Properties predicted by machine learning for materials that may not exist (not simulated directly):

Compound	Space group	Theory	Elastic shear modulus [GPa]
NbVCo	No. 98	ML-r2SCAN meta-GGA	70
FeNb4	No. 74	ML-r2SCAN meta-GGA	48.2
AcMgSi2	Pnma	ML-DFT (PBEsol)	47.5
H28C16SN10O7	No. 6	ML-r2SCAN+rVV10	6.9
Al3RuGe2Ga3	No. 189	ML-r2SCAN meta-GGA	42.6
Ta2NbB3	Immm	ML-r2SCAN meta-GGA	217
CaLaAlGeO6	No. 2	ML-r2SCAN meta-GGA	111
Ba3In2Si4	No. 12	ML-r2SCAN meta-GGA	32.6